| Crystal | Space group | Theory | Ionic permittivity |
|---|---|---|---|
| GaTi3O6 | Pban | ML-r²SCAN+U and HSE06 | 24.6 |
| Ca2MgAsP | Cmc21 | ML-r²SCAN and r²SCAN+rVV10 | 6.8 |
| LaY5W4Sb2O24 | P2 | ML-r2SCAN meta-GGA | 19.3 |
| Ca3ZnMnO6 | R-3c | ML-r²SCAN+U and HSE06 | 11.8 |
| YNiBi | F-43m | ML-r2SCAN meta-GGA | 2.67 |
| TiOSe | P213 | ML-r2SCAN meta-GGA | 19.9 |
| Tb3HfNb3VO17 | I4122 | ML-r²SCAN+U and HSE06 | 16.6 |
| BaCuO(BO3) | Aem2 | ML-r²SCAN+U and HSE06 | 5.1 |